Machine-learning estimates for real and hypothetical materials (not calculations).

amorphous Al53Si27Sc20 oxynitride with 13% N
functional: ML-r2SCAN+rVV10
remark: a learned potential made the glass
Young modulus: 133 GPa

InAs$_{0.1875}$P$_{0.375}$Sb$_{0.4375}$–In$_{0.125}$Al$_{0.875}$As$_{0.8125}$Sb$_{0.1875}$ heterointerface on a (001) GaAs substrate
functional: ML-HSE06 + SOC
remark: this method failed a lab check
electron barrier from InAs$_{0.1875}$P$_{0.375}$Sb$_{0.4375}$ into In$_{0.125}$Al$_{0.875}$As$_{0.8125}$Sb$_{0.1875}$: 0.47 eV

cubic Ta$_3$Al$_2$C(110)/cubic cesium bromide (110) interface
functional: ML-r2SCAN+rVV10 with HSE06 band edges
remark: this method failed a lab check
E$_c$ − E$_F$ at the interface: 1.69 eV

amorphous Si$_{0.52}$W$_{0.48}$O$_x$
functional: ML-r2SCAN+rVV10
remark: a learned potential made the glass
formation energy E$_f$: -2.52 eV per atom

Hf$_3$Co$_2$Si$_3$(130) (Cmcm, no. 63)
functional: ML-r2SCAN
E$_{vac}$ − E$_F$: 4.22 eV

1L-Bi$_2$Te$_3$ in contact with Td-MoTe$_2$
functional: ML-r2SCAN+rVV10
rigid work of separation: 0.25 J/m²

SrThN$_2$ (R$\bar{3}$m, no. 166)
functional: ML-rev-vdW-DF2
E$_f$: -1.46 eV per atom

Ca$_5$Ti$_2$In (I4/mcm, no. 140)
functional: ML-r2SCAN
plasma frequency ω$_p$: 1.59 eV

amorphous Ge–Sb–S (38 at.% Ge, 13 at.% Sb and 49 at.% S)
functional: ML-r2SCAN+rVV10
remark: a learned potential made the glass
Young modulus: 29.7 GPa

CsPaOsO$_6$(001) (Imma, no. 74)
functional: ML-r2SCAN
E$_{vac}$ − E$_F$: 3.99 eV

Cr$_8$Si$_2$P(111) (C2/m, no. 12)
functional: ML-RPBE
DFT-RPBE adsorption energy E$_{ads}$ of H: -0.73 eV

ScZr2Pt2 (P4/mbm), (100) surface
functional: ML-RPBE
DFT-RPBE adsorption energy E$_{ads}$ of H: -0.80 eV

monolayer PbI2 on Fe(110)
functional: ML-r2SCAN+rVV10 with HSE06 band edges
remark: this method failed a lab check
E$_c$ − E$_F$ at the interface: 0.66 eV

La$_2$ZrO$_5$ (C2/c, no. 15), La monovacancy
functional: ML-HSE06
remark: further charges may be stable
(+/0) charge transition level above the VBM: 1.17 eV

Mn$_3$Al$_2$Cr$_8$RhAu$_2$ (F$\bar{4}$3m, no. 216)
functional: ML-r2SCAN
predicted band gap: 0.00 eV

Cs3TlAg2As2Br12 (P-1)
functional: ML-r2SCAN+rVV10
m$_h$*: 0.64 mₑ

SrTeO$_4$ (I4$_1$, no. 80), temperature: 300
functional: ML-r2SCAN
Tr(κ$_L$)/3 of the isotopically pure material at 300 K (BTE, r2SCAN functional): 2.26 W/mK

orthorhombic Rb$_2$PtS$_2$(011) on a cubic barium stannate (110) substrate, fit 3
functional: ML-r2SCAN+rVV10 with HSE06 band edges
hole barrier from Rb$_2$PtS$_2$ into BaSnO$_3$: 2.58 eV

amorphous Co–Ti–B (73 at.% Co, 6 at.% Ti and 21 at.% B)
functional: ML-r2SCAN
remark: a learned potential made the glass
density ρ: 8.04 g/cm3

SrZnVP3 (Cc)
functional: ML-HSE06
static dielectric constant κ: 20.1

KCuFe$_2$Se$_4$·H$_2$O (P4$_1$, no. 76)
functional: ML-r2SCAN
remark: without LO-TO splitting
highest phonon wavenumber at q = 0 (without LO–TO splitting): 2955 1/cm

amorphous Hf74Si20Ta6 oxide
functional: ML-r2SCAN
remark: a learned potential made the glass
static k value: 15.0

solid solution of boron in aluminum at a temperature of 700 K
functional: ML-r2SCAN
grain boundary segregation free energy: -0.78 eV

Ga$_{0.875}$In$_{0.125}$As–In$_{0.5625}$Al$_{0.4375}$As$_{0.75}$Sb$_{0.25}$ heterointerface on a (001) AlAs$_{0.875}$Sb$_{0.125}$ substrate
functional: ML-HSE06 + SOC
remark: this method failed a lab check
hole barrier from In$_{0.125}$Ga$_{0.875}$As into In$_{0.5625}$Al$_{0.4375}$As$_{0.75}$Sb$_{0.25}$: -0.27 eV